Estimates, from a fitted model

Yes — the room-temperature ML-estimated bulk modulus B of ZnBr is 19.1 GPa.